Approximate values: calculated results with some random noise added.

Result for Li migration by the interstitial mechanism in WSe2 (P63/mmc, bulk 2H, charge +1), approximate r2SCAN meta-GGA level, E$_{m}$ in the (0 0 1) plane: 0.4 eV.
As for diffusion of interstitial Ni in AlAs (net charge 0), the 3D migration barrier with approximate HSE06 hybrid DFT comes out at about 0.41 eV.
For diffusion of interstitial Ar in hexagonal BN (P6$_{3}$/mmc, no. 194, net charge 0), the approximate r2SCAN meta-GGA E$_{m}$ in the (0 0 1) plane is 0.07 eV.
Evaluating the E$_{m}$ in the (0 0 1) plane for Si migration by the interstitial mechanism in MoS2 (P63/mmc, bulk 2H, charge 0) with approximate HSE06 hybrid DFT gives 1.0 eV.
As for diffusion of interstitial Ti in bixbyite Sc$_{2}$O$_{3}$ (Ia$\bar{3}$, no. 206, net charge +4) (remark: r2SCAN's barrier changed by -0.44 eV from the smaller supercell to the larger, so it may not be converged in the cell's size; In r2SCAN a form with the displaced host atom further from the guest, or the host further rearranged, lies up to 0.1 eV below the lowest compact form), the 3D migration barrier with approximate HSE06 hybrid DFT comes out at 2.33 eV.
Within the approximate r2SCAN meta-GGA approximation, the barrier to migration in the [0 0 1] direction for Ar migration by the interstitial mechanism in ZrSiO4 (I41/amd, zircon-type, charge 0) (remark: In r2SCAN a form with the displaced host atom further from the guest, or the host further rearranged, lies up to 0.2 eV below the lowest compact form) takes the value 0.28 eV.
What does approximate r2SCAN meta-GGA give for the barrier to migration in the [0 0 1] direction of diffusion of interstitial Ge in zircon-type HfSiO$_{4}$ (I4$_{1}$/amd, no. 141, net charge 0) (remark: The lowest form's or the saddle's largest moves, in the smaller cell and then in HSE06, add up to over 0.8 Å, so HSE06's value is less sure)? 0.3 eV.
